Estimates for ideal, clean interfaces

With ML-predicted r2SCAN+rVV10, we obtain for the Mn5Si3-type Y₅Si₃ (101̄0)/cubic VH₂ (111) interface an ideal work of separation of 2.19 J/m².